Properties predicted by machine learning for materials that may not exist.

amorphous 61.9Bi2O3·30.5CaO·7.6B2O3 by ML-r2SCAN with HSE06's shift (remark: a learned potential made the glass; this method failed a lab check) -> estimated Tauc gap 3.10 eV
a-Al19Si14Te67 by ML-r2SCAN with HSE06's shift (remark: a learned potential made the glass; this method failed a lab check) -> estimated Tauc gap 1.12 eV
amorphous 44ZrO2·43HfO2·13GeO2 by ML-r2SCAN with HSE06's shift (remark: a learned potential made the glass; this method failed a lab check) -> estimated Tauc gap 5.21 eV
amorphous La70Sr16Ti14 oxide by ML-r2SCAN with HSE06's shift (remark: a learned potential made the glass; this method failed a lab check) -> estimated Tauc gap 4.64 eV
a-Sn61Te19S20 by ML-r2SCAN with HSE06's shift (remark: a learned potential made the glass; this method failed a lab check) -> estimated Tauc gap 0.28 eV
amorphous Ga34Te50Ge16 by ML-r2SCAN with HSE06's shift (remark: a learned potential made the glass; this method failed a lab check) -> estimated Tauc gap 0.86 eV
amorphous 48.1HfO2·42.6GeO2·9.3Ta2O5 by ML-r2SCAN with HSE06's shift (remark: a learned potential made the glass; this method failed a lab check) -> estimated Tauc gap 5.09 eV
a-Al0.75Y0.25O0.879N0.414 by ML-r2SCAN with HSE06's shift (remark: a learned potential made the glass; this method failed a lab check) -> estimated Tauc gap 4.38 eV
amorphous 55Al2O3·32.6HfO2·12.4TiO2 by ML-r2SCAN with HSE06's shift (remark: a learned potential made the glass; this method failed a lab check) -> estimated Tauc gap 4.38 eV
a-In33As7Te60 by ML-r2SCAN with HSE06's shift (remark: a learned potential made the glass; this method failed a lab check) -> estimated Tauc gap 0.86 eV
amorphous 32.5Y2O3·26.2B2O3·41.3TiO2 by ML-r2SCAN with HSE06's shift (remark: a learned potential made the glass; this method failed a lab check) -> estimated Tauc gap 4.47 eV
a-In3Sb14Te83 by ML-r2SCAN with HSE06's shift (remark: a learned potential made the glass; this method failed a lab check) -> estimated Tauc gap 0.51 eV
amorphous 47.1Al2O3·38.2ZrO2·14.7HfO2 by ML-r2SCAN with HSE06's shift (remark: a learned potential made the glass; this method failed a lab check) -> estimated Tauc gap 5.52 eV
amorphous 76TeO2·24TiO2 by ML-r2SCAN with HSE06's shift (remark: a learned potential made the glass; this method failed a lab check) -> estimated Tauc gap 3.54 eV
amorphous 41.8Al2O3·58.2TeO2 by ML-r2SCAN with HSE06's shift (remark: a learned potential made the glass; this method failed a lab check) -> estimated Tauc gap 3.98 eV
amorphous 65.1BaO·16.3Al2O3·18.6SiO2 by ML-r2SCAN with HSE06's shift (remark: a learned potential made the glass; this method failed a lab check) -> estimated Tauc gap 4.97 eV
amorphous Si79Zr16P5 oxide by ML-r2SCAN with HSE06's shift (remark: a learned potential made the glass; this method failed a lab check) -> estimated Tauc gap 6.12 eV
a-Si0.95Pb0.05O1.1N0.567 by ML-r2SCAN with HSE06's shift (remark: a learned potential made the glass; this method failed a lab check) -> estimated Tauc gap 4.72 eV
a-Ag30As35Se35 by ML-r2SCAN with HSE06's shift (remark: a learned potential made the glass; this method failed a lab check) -> estimated Tauc gap 0.68 eV
amorphous 37B2O3·52.1SiO2·11SrO by ML-r2SCAN with HSE06's shift (remark: a learned potential made the glass; this method failed a lab check) -> estimated Tauc gap 7.41 eV
a-Si0.62B0.17Y0.11Al0.1O1.25N0.373 by ML-r2SCAN with HSE06's shift (remark: a learned potential made the glass; this method failed a lab check) -> estimated Tauc gap 5.40 eV
amorphous Sb7Te77Se16 by ML-r2SCAN with HSE06's shift (remark: a learned potential made the glass; this method failed a lab check) -> estimated Tauc gap 0.53 eV
a-Si0.57La0.33Y0.1O0.269N1.011 by ML-r2SCAN with HSE06's shift (remark: a learned potential made the glass; this method failed a lab check) -> estimated Tauc gap 3.64 eV
amorphous Li61Hf29Zr10 oxynitride with 11% N by ML-r2SCAN with HSE06's shift (remark: a learned potential made the glass; this method failed a lab check) -> estimated Tauc gap 4.44 eV
a-W10Ge14Te42S34 by ML-r2SCAN with HSE06's shift (remark: a learned potential made the glass; this method failed a lab check) -> estimated Tauc gap 0.92 eV
a-Ge34Sb14S52 by ML-r2SCAN with HSE06's shift (remark: a learned potential made the glass; this method failed a lab check) -> estimated Tauc gap 1.11 eV
a-Y0.49Al0.36Si0.15O1.05N0.35 by ML-r2SCAN with HSE06's shift (remark: a learned potential made the glass; this method failed a lab check) -> estimated Tauc gap 4.35 eV
amorphous Si52Zr18B17Mg13 oxide by ML-r2SCAN with HSE06's shift (remark: a learned potential made the glass; this method failed a lab check) -> estimated Tauc gap 5.88 eV
a-As16Sb44Se40 by ML-r2SCAN with HSE06's shift (remark: a learned potential made the glass; this method failed a lab check) -> estimated Tauc gap 0.76 eV
amorphous 83.5Al2O3·16.5PbO by ML-r2SCAN with HSE06's shift (remark: a learned potential made the glass; this method failed a lab check) -> estimated Tauc gap 4.70 eV
amorphous Co90Al10 oxide by ML-r2SCAN with HSE06's shift (remark: a learned potential made the glass; this method failed a lab check) -> estimated Tauc gap 3.67 eV
amorphous Si35Ge27Te17P21 by ML-r2SCAN with HSE06's shift (remark: a learned potential made the glass; this method failed a lab check) -> estimated Tauc gap 0.72 eV